# Surrogate-model predictions for known or invented materials (not calculations)

ML-DFT (r2SCAN) run on tetragonal Ru₄ScP₂ [P4₂/mnm], neutral vacancy on the scandium sublattice (VSc), Sc-rich finished: E_f (unrelaxed) = 4.69 eV
ML-DFT (r2SCAN) run on rhombohedral Al₄ZnAs₄S [R3m], neutral vacancy on the aluminum sublattice (VAl), Al-rich finished: E_f (unrelaxed) = 4.76 eV
ML-DFT (r2SCAN) run on Mg3Nb2O8 [Cmce], neutral Nb vacancy, Nb-rich finished: E_f (unrelaxed) = 18.5 eV
ML-r2SCAN+rVV10 run on Be7AlAsTe7 [Pmm2], neutral Al vacancy, Al-rich finished: E_f (unrelaxed) = 3.73 eV
ML-DFT (r2SCAN) run on Fe2Pd7Au3 [P-1], neutral Pd vacancy, Pd-rich finished: E_f (unrelaxed) = 1.24 eV
ML-DFT (r2SCAN) run on HfSi [Pnma], neutral Hf vacancy, Hf-rich finished: E_f (unrelaxed) = 3.82 eV
ML-DFT (r2SCAN) run on cubic Nb₃Sn (niobium stannide) [Pm3̄n], neutral vacancy on the niobium sublattice (VNb), Nb-rich finished: E_f (unrelaxed) = 2.09 eV
ML-DFT (r2SCAN) run on orthorhombic BiCo₃Hf₂C₄ [Immm], neutral vacancy on the hafnium sublattice (VHf), Hf-rich finished: E_f (unrelaxed) = 6.0 eV
ML-DFT (r2SCAN) run on Ba2MnMoO6 [R-3m], neutral Mn vacancy, Mn-rich finished: E_f (unrelaxed) = 3.98 eV
ML-DFT (r2SCAN) run on tetragonal Al₂Fe₂ErC [P4/mmm], neutral vacancy on the carbon sublattice (VC), C-rich finished: E_f (unrelaxed) = 1.18 eV
ML-DFT (r2SCAN) run on orthorhombic NiYP [Pnma], neutral vacancy on the phosphorus sublattice (VP), P-rich finished: E_f (unrelaxed) = 4.54 eV
ML-r2SCAN+rVV10 run on orthorhombic Sc₃Te₃Se [Pmm2], neutral vacancy on the scandium sublattice (VSc), Sc-rich finished: E_f (unrelaxed) = 2.41 eV